Machine-learning estimates, not calculations

estimated HSE06 gives Nb hopping via vacancies in Al2O3 (C2/m) (θ-phase, on Al's site, paired with a vacancy of Al, charge -1) a kinetic barrier to long-range diffusion of 2.76 eV.

ML-predicted HSE06 predicts that a nearest-neighbor pair of substitutional Sr on the Zr sublattice and N replacing an O atom in ZrSiO4 (I41/amd) has a binding energy of the +4 complex of 2.73 eV.

ML-predicted HSE06 predicts that Ca on Ga's site next to Mg on Ga's site in β-Ga2O3 has a binding energy for Ca_Ga(-1) + Mg_Ga(0) → Ca_Ga–Mg_Ga(-1) of 0.22 eV.

ML-predicted r2SCAN predicts that the La_Si-V_Si pair in charge state +1 in 3C-SiC has a migration barrier of 6.24 eV.

ML-estimated r2SCAN gives Be_Ir bound to a nearest-neighbour Ir vacancy in Ir (Fm-3m) (fcc) a long-range migration barrier of 1.78 eV.

estimated HSE06 gives Lu at a Ge site paired with a F interstitial in rutile GeO2 (remark: shallow levels aren't counted) a transition level above valence band (+1/0) of 0.22 eV.

ML-estimated HSE06 gives a nearest-neighbor pair of a Cr interstitial and La in place of one Zr atom in baddeleyite (ZrO2) a binding energy (positive if they attract) (Fermi level at mid-gap) of 0.72 eV.

ML-estimated HSE06 gives a nearest-neighbor pair of P substituting for N and Ca in place of one B atom in h-BN (P63/mmc) a binding energy (positive if they attract) (Ca_B(+1) + P_N(+2) → Ca_B–P_N(+3)) of 3.72 eV.

ML-estimated r2SCAN predicts that the +5 state of Sb on interstitial sites in hafnon, HfSiO4 has a migration barrier of 1.9 eV.

ML-predicted HSE06 predicts that a complex of Br in place of one Si atom and a Zn atom occupying a Si site in diamond cubic Si (Fd-3m) has a binding energy (Fermi level at mid-gap) of 2.9 eV.

ML-HSE06 predicts that Y in place of one Zn atom paired with a vacancy on the Zn site in sphalerite (ZnS) has a binding energy with pair and constituents neutral of 3.15 eV.

ML-r2SCAN gives migration of interstitial palladium in CaF2 (Fm-3m) (fluorite-type, charge 0) a migration enthalpy of 0.78 eV.

surrogate HSE06 gives substitutional tungsten on the aluminum sublattice next to a vacant nitrogen site in wurtzite AlN (P63mc) (remark: shallow levels aren't counted) a thermodynamic -1/-2 level above the valence band of 4.86 eV.

ML-estimated HSE06 predicts that the 1NN complex of one Ba atom in place of a host Hf atom with As on the Hf sublattice in monoclinic HfO2 has a complex binding energy with E_F at the host's own trapped hole's level of 0.96 eV.

ML-estimated HSE06 predicts that a copper interstitial beside tin in place of one germanium atom in SiGe, ordered as zinc blende (the real alloy is random) (remark: shallow levels aren't counted) has a (+1/-1) level measured from the valence band maximum of 1 eV.

ML-predicted HSE06 predicts that one B atom in place of a host W atom directly beside substitutional Na on the W site in bulk 2H-WSe2 (remark: shallow levels aren't counted) has a transition level above valence band (0/-1) of 0.43 eV.